Properties predicted by machine learning for materials that may not exist (not first-principles results):

MgTi2V (P4/mmm) by ML-r2SCAN → λ at the reflectance dip 489 nm
GaRhZrCa (Amm2, No. 38) by ML-r2SCAN → λ at the reflectance dip 469 nm
Ag₂Ba (P6/mmm, No. 191) by ML-r2SCAN → λ at the reflectance dip 506 nm
Al₂Fe₂SiTe₂ (P2₁/m, No. 11) by ML-r2SCAN → λ at the reflectance dip 542 nm
Ba₅Ge₃F (P-31m, No. 162) by ML-r2SCAN → λ at the reflectance dip 494 nm
SrMg2Pd (Pnma) by ML-r2SCAN → λ at the reflectance dip 439 nm
AlTiEu₂ (Fm-3m, No. 225) by ML-r2SCAN → λ at the reflectance dip 583 nm
Al₄CuRu₃ (R-3m, No. 166) by ML-r2SCAN → λ at the reflectance dip 536 nm
Ti3Ni2Rh (P4/mmm) by ML-r2SCAN → λ at the reflectance dip 603 nm
AgLu₃Y₃S₅ (Cm, No. 8) by ML-r2SCAN+rVV10 → λ at the reflectance dip 427 nm
Ag₃Rh₃Sc₂ (Pmmm, No. 47) by ML-r2SCAN → λ at the reflectance dip 496 nm
Al₃GaZn₄Y₂ (P-4m2, No. 115) by ML-r2SCAN → λ at the reflectance dip 527 nm
Fe2RuAl (P4mm) by ML-r2SCAN → λ at the reflectance dip 482 nm
Sn₂Ir₃Lu (Imma, No. 74) by ML-r2SCAN → λ at the reflectance dip 454 nm
La₂Ti₆S (P-62m, No. 189) by ML-r2SCAN → λ at the reflectance dip 502 nm
Zr₃NiSb₄ (R3, No. 146) by ML-r2SCAN → λ at the reflectance dip 483 nm
Ag₃HfGe (Cm, No. 8) by ML-r2SCAN → λ at the reflectance dip 515 nm
Sc₂Pd₉Ti (P4/mmm, No. 123) by ML-r2SCAN → λ at the reflectance dip 462 nm
Zn₃Cu₅Eu₂ (P-4m2, No. 115) by ML-r2SCAN → λ at the reflectance dip 486 nm
Au₂Nb₄CAs (P-3m1, No. 164) by ML-r2SCAN → λ at the reflectance dip 506 nm
Fe₁₀V₂Lu (Immm, No. 71) by ML-r2SCAN → λ at the reflectance dip 458 nm
RuCuTi (Imm2, No. 44) by ML-r2SCAN → λ at the reflectance dip 495 nm
Au₂Ag₈Mg₈Y (Cmmm, No. 65) by ML-r2SCAN → λ at the reflectance dip 559 nm
Cu₃Fe₂S₆ (R3m, No. 160) by ML-r2SCAN → λ at the reflectance dip 512 nm